Surrogate-model predictions

When Ti on Hf's site next to interstitial Ni in monoclinic HfO2 is calculated with ML-predicted HSE06, the binding energy (positive if they attract) (Ti_Hf(0) + Ni_i(0) → Ti_Hf–Ni_i(0)) is 0.58 eV.
When B on C's site next to interstitial F in 4H-SiC is calculated with ML-estimated HSE06, the binding energy (Fermi level at the conduction band's bottom) is -0.35 eV.